However they are worded, all statements below give machine-learned estimates of the named method's results, not calculations or measurements. Some random noise has been added.

We report the ML-estimated r2SCAN+rVV10 relaxed separation energy per unit area for rock salt-type MgO(001) coated with CoAl(110), with an amount of Mg equivalent to 0.20 ML at the boundary (remark: this method failed a lab check: a work of adhesion's change between two substrates) as 0.59 J m-2.
In this work, the work of separation (relaxed separated slabs minus the joined interface, per unit area, with the impurity on its preferred side) for the Sn(100)/niobium monoxide-type NbO(110) boundary decorated with B impurities at 8.0e14 cm⁻² (remark: not checked against measurements) at the ML-estimated r²SCAN level is 0.96 J m-2.
This section concerns Ni(111)/delafossite-type PtCoO2(01-12) with H at a coverage of 0.69 ML between film and substrate (remark: not checked against measurements), whose film-substrate work of separation (including relaxation, with the impurity remaining on the surface where it is more stable) in ML-estimated r²SCAN is 1.00 J m-2.
For a system consisting of the CuAu(101)-on-SiC(10-10) (4H type) interface carrying an amount of H equivalent to 0.15 ML (remark: not checked against measurements), the ML-estimated r²SCAN relaxed separation work (lower of the values for leaving the impurity on the film or on the substrate) is 1.41 J m-2.
Applied to Cu(111) on MoSi-terminated A15-type Mo3Si(001) with 2.1 atoms of N per square nanometre trapped beneath the film (remark: not checked against measurements), ML-estimated r²SCAN gives the work of separation as 2.57 J m-2.
The predicted relaxed work of separation (impurity left on the energetically preferred surface) for the AgMg(110)/wurtzite-type GaN(10-10) junction incorporating 6.1e14 atoms/cm² of Cl (remark: not checked against measurements), using ML-estimated r²SCAN, is 0.7 J m-2.
Estimated relaxed separation work for Co(0001) on Ti-terminated tetragonal perovskite-type PbTiO3(100) with N at 12.2 atoms per nm² trapped beneath the film (remark: not checked against measurements) (ML-estimated r²SCAN): 0.53 J m-2.
The ML-estimated r2SCAN+rVV10 prediction for the relaxed separation work (lower of the values for leaving the impurity on the film or on the substrate) of TiAl(101) bonded to TaN-terminated ε-Fe2N-type Ta2N(11-21) with Zr at an areal density of 7.8 nm^-2 in between (remark: this method has passed no lab check, and failed one on pairs that react) is 2.99 J m-2.
Modelling the interface between Pb(001) and C40-type TaSi2(11-21) containing an amount of Zr equivalent to 1.40 ML (remark: this method has passed no lab check, and failed one on pairs that react) with ML-estimated r2SCAN+rVV10, one finds that the relaxed adhesion energy (work per area to split the interface, minimized over which surface keeps the impurity) is 2.23 J m-2.
The table lists the ML-estimated r²SCAN relaxed work of separation (impurity left on the energetically preferred surface) for the interface between Sb(0001) and MnP-type NiGe(011) containing 3.5 F atoms per square nanometre (remark: not checked against measurements) as 0.3 J m-2.
In the ML-estimated r²SCAN description of the interface between Zn(0001) and ζ-Fe2N-type W2C(101) containing an amount of O equivalent to 0.79 ML (remark: not checked against measurements), the separation energy per unit area (after relaxation, impurity kept on the side that minimizes the energy) is 0.59 J m-2.
